Output of a DFT surrogate for real and hypothetical materials.

At the ML-r²SCAN+rVV10 level, Bi at infinite dilution in C (space group P6₃/mmc, hexagonal) shows a solution enthalpy referenced to the pure solute element of 7.61 eV.